These calculated values have been blurred a little, so none is exact.

Going by approximate r2SCAN meta-GGA, the Eb (Ti_Hf^0 + V_Hf^0 -> (Ti_Hf-V_Hf)^0, energy cost of separating the pair) for the Ti_Hf-V_Hf complex in hafnon (HfSiO4) should be about 0.54 eV.
Entry for Ge solute in W at 400 K: approximate r2SCAN meta-GGA ΔG_seg (bulk → GB) = -1.66 eV.
With approximate r2SCAN meta-GGA, the minimum energy found with respect to the nearest pair for charge -3 and defect–defect distance 4.94 Å for C on O's site next to La on Zr's site in monoclinic ZrO2 (P21/c) is about -0.51 eV.
The approximate HSE06 with spin–orbit coupling prediction for the ΔEv (Si0.375Ge0.625 relative to Si0.21875Ge0.78125) of the Si1−xGex (x = 0.625)/Si1−xGex (x = 0.78125) heterojunction grown on Si(001) is -0.01 eV.
In the approximate r2SCAN meta-GGA description of the C_B-Si_B complex in c-BN, the transition level (+2/0) above Ev is 3.27 eV.
Approximate r²SCAN with HSE06 band edges | diamond (111) contacted by Au (remark: this method failed its lab check) | electron barrier height | about 4.1 eV
If approximate HSE06 hybrid DFT is used for the C_O-Ti_Hf complex in ordered Hf0.5Zr0.5O2 (Pc, ordered alloy), the resulting Eb (neutral pair from neutral constituents, energy cost of separating the pair) is 0.9 eV.
Method: approximate HSE06 hybrid DFT; property: energy of the highest-lying transition state in which the impurity atom moves; structure: vacancy-mediated titanium diffusion on the gallium sublattice in GaAs (charge state -2); value: 0.63 eV.
The approximate r2SCAN meta-GGA migration barrier for 3D percolation for interstitial boron diffusion in rock-salt TaC is 1.16 eV.
Our approximate r²SCAN with hybrid band edges estimate of the valence-band offset ΔEv (barrier for holes) for a Nb0.9Sc0.1O2.4/GaN stack (remark: a learned potential made the glass) is about 1.5 eV.
Entry for Sc in place of Al or Ga at the interface of Al0.25Ga0.75As on GaAs(001) (1.56×10¹⁴ per cm²): approximate HSE06 hybrid DFT shift of the VBO and CBO (Al0.25Ga0.75As − GaAs) = about 0.01 eV.
